Machine-learning estimates, not calculations

surrogate r2SCAN+rVV10 predicts that rhombohedral LiPb(11-20) deposited on hexagonal SrAs(10-10) (remark: this method failed a lab check: work of separation) has a W_sep of 1 J/m^2.
surrogate r2SCAN+rVV10 predicts that orthorhombic Rb₂Se₃(110) deposited on tetragonal BaS₃(101) has a W_sep of 0.6 J/m^2.